Estimated by a model fitted to DFT

Compound & Functional & Remark & Work of separation [J/m²] \\
\hline
nickel monoaluminide (110) (Pm-3m) deposited on Nb$_6$C$_5$(110) (C2/m) & ML-predicted r2SCAN+rVV10 & - & 3.08 \\
copper monotelluride (001) (Pmmn) deposited on Pd$_2$B(110) (Pnnm) & ML-predicted r2SCAN+rVV10 & - & 1.03 \\
iron(110) coating on ditungsten carbide (111) & ML-predicted r2SCAN+rVV10 & this method has passed no lab check, and failed one on pairs that react & 4.2 \\
Im-3m Mo(110) on Fm-3m NaH(100) & ML-predicted r2SCAN+rVV10 & this method failed a lab check: work of separation & 1.11 \\
lanthanum oxysulfide (0001) (P-3m1) deposited on lanthanum niobate (110) (C2/c) & ML-predicted r2SCAN+rVV10 & - & 0.9 \\
scandium monotelluride (10-11) (P6$_3$/mmc) deposited on YMg(100) (Pm-3m) & ML-predicted r2SCAN+rVV10 & - & 1.66 \\
P63/mmc Zn(0001) on Fm-3m PbTe(110) & ML-predicted r2SCAN+rVV10 & this method failed a lab check: work of separation & 0.62 \\
zirconium(0001) (P6$_3$/mmc) deposited on trititanium aluminide (10-10) (P6$_3$/mmc) & ML-predicted r2SCAN+rVV10 & - & 3.93 \\
ScPt$_3$(110) (Pm-3m) deposited on calcium iodide (0001) (P-3m1) & ML-predicted r2SCAN+rVV10 & this method failed a lab check: work of separation & 0.7 \\
nickel(100) (Fm-3m) deposited on pentatungsten trisilicide (110) (I4/mcm) & ML-predicted r2SCAN+rVV10 & - & 5.03 \\
P4/mbm Mo3B2(100) on Pnma Sb2Se3(100) & ML-predicted r2SCAN+rVV10 & this method failed a lab check: work of separation & 2.67 \\
Pnma PtSi(100) on Cmcm CaSO4(100) & ML-predicted r2SCAN+rVV10 & this method failed a lab check: work of separation & 0.73 \\
Pm-3m NbIr3(110) on Fd-3m LuIr2(100) & ML-predicted r2SCAN+rVV10 & - & 4.69 \\
silver subfluoride (01-11) (P-3m1) deposited on Cu$_2$CdSiTe$_4$(001) (I-42m) & ML-predicted r2SCAN+rVV10 & this method failed a lab check: work of separation & 0.79 \\
cobalt(0001) (P6$_3$/mmc) deposited on pentatitanium trisilicide (10-11) (P6$_3$/mcm) & ML-predicted r2SCAN+rVV10 & - & 4.11 \\
ScPt$_3$(111) (Pm-3m) deposited on chromium dioxide (110) (P4$_2$/mnm) & ML-predicted r2SCAN+rVV10 & - & 2.12 \\
platinum silicide (101) (Pnma) deposited on Ba$_2$ZnN$_2$(110) (I4/mmm) & ML-predicted r2SCAN+rVV10 & this method failed a lab check: work of separation & 1.69 \\
CoAl(110) on C-ended W2C(110) (ζ-Fe2N structure) & ML-predicted r2SCAN+rVV10 & this method has passed no lab check, and failed one on pairs that react & 3.23 \\
Ni$_3$Ge(111) (Pm-3m) deposited on thulium oxysulfide (0001) (P-3m1) & ML-predicted r2SCAN+rVV10 & this method failed a lab check: work of separation & 1.31 \\
tungsten disilicide (001) (I4/mmm) deposited on magnesium ditelluride (100) (Pa-3) & ML-predicted r2SCAN+rVV10 & this method failed a lab check: work of separation & 0.91 \\
GeAsSe(001) (Pnna) deposited on Sr$_3$GeO(010) (Pnma) & ML-predicted r2SCAN+rVV10 & - & 0.74 \\
P63/mmc Sm(0001) on F-43m ZnTe(110) & ML-predicted r2SCAN+rVV10 & this method failed a lab check: work of separation & 1.6 \\
SrSn$_2$As$_2$(0001) (R-3m) deposited on CaPtO$_3$(010) (Cmcm) & ML-predicted r2SCAN+rVV10 & this method failed a lab check: work of separation & 0.81 \\
Fm-3m Fe3Al(100) on Fm-3m Pt(100) & ML-predicted r2SCAN+rVV10 & - & 6.58 \\